Rough figures, taken from calculations and perturbed at random

According to approximate hybrid DFT (HSE06), the Si-Nb pair (Si_Hf–Nb_Hf) in monoclinic HfO2 (No. 14) has a (2-/-) defect level above the top of the valence band of 5.19 eV. At the approximate hybrid DFT (HSE06) level, Cl on O's site next to Mg on Cu's site in Cu2O (Pn-3m) (remark: Cl_O–Mg_Cu can rearrange into a lower defect) shows a binding energy of the complex (Cl_O^0 + Mg_Cu^+ → (Cl_O–Mg_Cu)^+, isolated defects minus complex) of 0.34 eV. At the approximate hybrid DFT (HSE06) level, the O-Mg pair (O_N–Mg_Ga) in wurtzite GaN shows a binding energy of the complex (neutral pair from neutral constituents, isolated defects minus complex) of 4.15 eV. According to approximate hybrid DFT (HSE06), the H-Al pair (H_i–Al_Si) in diamond cubic Si has a binding energy of the complex (Al_Si^- + H_i^+ → (Al_Si–H_i)^0, isolated defects minus complex) of 0.87 eV. At the approximate hybrid DFT (HSE06) level, the Si-S pair (Si_Ga–S_As) in cubic GaAs shows a (0/+) defect level above the top of the valence band of 1.05 eV. At the approximate hybrid DFT (HSE06) level, Ge on Al's site next to S on N's site in wurtzite AlN (P63mc) shows a binding energy of the complex (Ge_Al^- + S_N^+ → (Ge_Al–S_N)^0, isolated defects minus complex) of 1.42 eV. According to approximate DFT (r2SCAN), diffusion of interstitial Mo in tetragonal SnO (q=+2, unpaired electrons: 2) (remark: The search reached its limit of time before it had tried every likely hop, so a lower path is likelier than usual) has an E_mig within the (0 0 1) plane of 1.82 eV. At the approximate hybrid DFT (HSE06) level, the Ga-Ca pair (Ga_Al–Ca_Al) in α-Al2O3 (No. 167) shows a binding energy of the complex (Ca_Al^+ + Ga_Al^0 → (Ca_Al–Ga_Al)^+, isolated defects minus complex) of -0.3 eV. At the approximate DFT (r2SCAN) level, F migration by the interstitial mechanism in SnO2 (P42/mnm) (rutile, charge -1) shows a migration barrier height along [0 0 1] of 0.23 eV. At the approximate hybrid DFT (HSE06) level, diffusion of interstitial Sn in diamond-cubic C (q=0, unpaired electrons: 2) (remark: If the spin changes on the way, to 0 unpaired electrons, the barrier in r2SCAN could be as low as 5.76 eV; If the spin changes on the way, to 0 unpaired electrons, the barrier in HSE06 could be as low as 5.79 eV; In r2SCAN, in the smaller cell, this record's own spin lies at only 5.92 eV at the highest saddle of the path with 0 unpaired electrons) shows a migration barrier in all three dimensions of 7.08 eV. According to approximate hybrid DFT (HSE06), C on N's site next to O on N's site in h-BN (P63/mmc) (remark: at or just beyond a band edge in HSE06) has a (-/0) defect level below the bottom of the conduction band of 0.02 eV. At the approximate hybrid DFT (HSE06) level, a vacancy of O next to a vacancy of O in rhombohedral LaAlO3 (R-3c) shows a (+/2+) defect level above the top of the valence band of 3.42 eV. According to approximate hybrid DFT (HSE06), diffusion of interstitial Li in zircon-type ZrSiO4 (q=+1) has a migration barrier height along [0 0 1] of 0.47 eV. According to approximate DFT (r2SCAN), V_Cd-mediated Zn_Cd diffusion in zinc-blende CdTe (q=-2) has a migration barrier in all three dimensions of 1.56 eV. According to approximate hybrid DFT (HSE06), diffusion of interstitial Zr in anatase TiO2 (q=+4) has a migration barrier in all three dimensions of 2.14 eV. According to approximate hybrid DFT (HSE06), the La-C pair (La_Zr–C_O) in monoclinic ZrO2 (No. 14) has a (-/0) defect level above the top of the valence band of 3.66 eV. At the approximate hybrid DFT (HSE06) level, the Ti-N pair (Ti_Mo–N_S) in molybdenite (MoS2) (No. 194) shows a binding energy of the complex (neutral pair from neutral constituents, isolated defects minus complex) of 0.66 eV. At the approximate hybrid DFT (HSE06) level, B on Si's site next to Ge on Si's site in α-quartz SiO2 (P3221) shows a binding energy of the complex (neutral pair from neutral constituents, isolated defects minus complex) of -0.23 eV. According to approximate hybrid DFT (HSE06), the F-C pair (F_i–C_Ge) in diamond-cubic Ge has a binding energy of the complex (C_Ge^0 + F_i^+ → (C_Ge–F_i)^+, isolated defects minus complex) of 0.4 eV. According to approximate hybrid DFT (HSE06), the O-O pair (O_i–O_i) in beta-Ga2O3 (No. 12) (remark: O_i–O_i(-4) may not be converged) has a binding energy of the complex (O_i^2- + O_i^2- → (O_i–O_i)^4-, isolated defects minus complex) of -0.25 eV. At the approximate hybrid DFT (HSE06) level, the Y-W pair (Y_Hf–W_Hf) in ordered Hf0.5Zr0.5O2 (No. 7) (alloy in an ordered configuration) shows a (0/+) defect level above the top of the valence band of 3.49 eV. At the approximate DFT (r2SCAN) level, diffusion of interstitial Br in zinc-blende ZnSe (q=-1) shows a migration barrier in all three dimensions of 0.49 eV. At the approximate hybrid DFT (HSE06) level, the Hf-C pair (Hf_Si–C_N) in beta-Si3N4 (remark: some electrons of C_N–Hf_Si(-2) may be the host's own) shows a (2-/-) defect level above the top of the valence band of 5.79 eV. According to approximate DFT (r2SCAN), Cl migration by the vacancy mechanism in ZnS (F-43m) (zinc-blende, on S's site, paired with a vacancy of S, charge +1) has a migration barrier in all three dimensions of 2.81 eV.